* Rb2LaNb2O7Cl (space group P4/mmm): ML-r2SCAN (remark: without LO-TO splitting) highest zone-center phonon 917 cm-1
* RbKZrCl3F3 (space group P-3): ML-HSE06 estimated band gap 6.17 eV
* In₂Ru₆Sb (space group P6̄2m, hexagonal): ML-r2SCAN estimated band gap 0.00 eV
* Cr₈Cu₇NiO₃₂ (space group P1̄, triclinic): ML-r²SCAN+U shear modulus 34.9 GPa
* Ba₄In₂N₂ScTe (space group P2₁/c, monoclinic): ML-r²SCAN+rVV10 (remark: without LO-TO splitting) highest zone-center phonon 539 cm-1
* In₄Se₇Sn (space group Pc, monoclinic), neutral Se monovacancy, Se-rich: ML-r²SCAN+rVV10 formation energy 1.43 eV
* amorphous SiMgON (32.2 at.% Si, 8.1 at.% Mg, 34 at.% O and 25.7 at.% N): ML-r²SCAN+rVV10 (remark: a learned potential made the glass) formation energy -2.09 eV/atom
* BiPO₃ in bilayer form: ML-r²SCAN+rVV10 (remark: this method failed a lab check) work of separation 0.353 J/m²
* chalcopyrite BeP₂Sn: ML-r²SCAN+rVV10 electron effective mass 0.40 m_e
* amorphous Se-As-Si-Zn (25 at.% As, 6 at.% Si and 5 at.% Zn, balance Se): ML-r²SCAN with HSE06's shift (remark: a learned potential made the glass; this method failed a lab check) estimated Tauc gap 1.68 eV
* amorphous Se-Sb-Ga-Pb (25 at.% Sb, 17 at.% Ga and 16 at.% Pb, balance Se): an ML model of a learned potential density 5.47 g/cm³
* Si3N4 (space group Fd-3m), Al on Si's site: ML-HSE06 (remark: further charges may be stable) transition level above valence band (0/-1) 0.24 eV